Approximate values: calculated results with some random noise added.

Approximate r²SCAN | Zn replacing Ge or Si at the interface between Si0.5Ge0.5 and the Si(110) substrate (1.19×10¹⁴ cm⁻²) (remark: the alloy is an ordered stand-in) | ΔE_seg (Si0.5Ge0.5 bulk → interface) | about 0.03 eV
We report the approximate HSE06 ΔE_seg (Si0.75Ge0.25 bulk → interface) for Sn substituting for Ge or Si at the Si/Si0.75Ge0.25(001) interface (1.66×10¹⁴ cm⁻²) (remark: the alloy is an ordered stand-in) as about 0.02 eV.
The table lists the approximate r²SCAN ΔE_seg (GaN bulk → interface) for P incorporated on the N sublattice at the In0.25Ga0.75N-on-GaN(0001) interface (2.85×10¹⁴ cm⁻²) as about -0.45 eV.
Next is C incorporated on the As sublattice at the Al0.25Ga0.75As-on-GaAs(001) interface (0.78×10¹⁴ cm⁻²), where approximate r²SCAN puts the ΔE_seg (Al0.25Ga0.75As bulk → interface) at about -0.07 eV.
[approximate r²SCAN] The ΔE_seg (In0.5Al0.5As bulk → interface) for interstitial Cu at the In0.5Al0.5As/InP(001) interface (1.43×10¹⁴ cm⁻²) is 0.0 eV.
For S substituting for Ge or Si at the Ge/Si(001) heterointerface (1.69×10¹⁴ cm⁻²), we find the approximate r²SCAN solute segregation energy ΔE_seg referenced to a bulk-like site in Si to be about 0.06 eV.
Next is Bi incorporated on the As sublattice at the AlAs-on-GaAs(001) interface (1.56×10¹⁴ cm⁻²), where approximate HSE06 puts the ΔE_seg (AlAs bulk → interface) at about -0.29 eV.
Method: approximate HSE06; property: solute segregation energy ΔE_seg referenced to a bulk-like site in Si; structure: Te substituting for Ge or Si at the Ge/Si(110) heterointerface (1.59×10¹⁴ cm⁻²); value: -0.2 eV.
Evaluating the ΔE_seg (Si0.75Ge0.25 bulk → interface) for Cu as an interstitial at the interface of Si0.75Ge0.25 on Si(001) (1.69×10¹⁴ per cm²) (remark: the alloy is an ordered stand-in) with approximate HSE06 gives -0.06 eV.
Property: ΔE_seg (GaN bulk → interface); system: C in place of N at the interface of In0.25Ga0.75N on GaN(0001) (2.85×10¹⁴ per cm²); approximate HSE06 value: about -0.20 eV.
At the approximate HSE06 level, the ΔE_seg (In0.5Ga0.5P bulk → interface) for Sb in place of P at the interface of In0.5Al0.5P on In0.5Ga0.5P(001) (1.55×10¹⁴ per cm²) is about 0.0 eV.
Within approximate r²SCAN, the solute segregation energy ΔE_seg referenced to a bulk-like site in Si for the Na interstitial at the interface between the Si layer and the underlying Si0.75Ge0.25(001) (0.83×10¹⁴ cm⁻²) (remark: the alloy is an ordered stand-in) comes to about -0.12 eV.
Evaluating the ΔE_seg (AlAs bulk → interface) for Cd replacing Al or Ga at the interface of AlAs grown on GaAs(001) (1.56×10¹⁴ cm⁻²) with approximate r²SCAN gives about -0.08 eV.
Turning to Mg in place of Ge or Si at the interface of Ge on Si0.25Ge0.75(001) (1.59×10¹⁴ per cm²) (remark: the alloy is an ordered stand-in), the approximate HSE06 solute segregation energy ΔE_seg referenced to a bulk-like site in Ge amounts to about -0.02 eV.
Our approximate r²SCAN estimate of the ΔE_seg (Si0.5Ge0.5 bulk → interface) for H as an interstitial at the interface of Si0.5Ge0.5 on Ge(001) (1.55×10¹⁴ per cm²) (remark: the alloy is an ordered stand-in) is about 0.0 eV.
The approximate r²SCAN number for the solute segregation energy ΔE_seg referenced to a bulk-like site in Si of interstitial Li at the Ge/Si(001) interface (0.84×10¹⁴ cm⁻²) is -0.04 eV.
Within approximate HSE06, the ΔE_seg (Si0.75Ge0.25 bulk → interface) for As in place of Ge or Si at the interface of Si on Si0.75Ge0.25(001) (1.66×10¹⁴ per cm²) (remark: the alloy is an ordered stand-in) comes to 0.07 eV.
This section concerns Cu as an interstitial at the interface of In0.25Ga0.75N on GaN(0001) (2.85×10¹⁴ per cm²), whose ΔE_seg (In0.25Ga0.75N bulk → interface) in approximate r²SCAN is 0.05 eV.
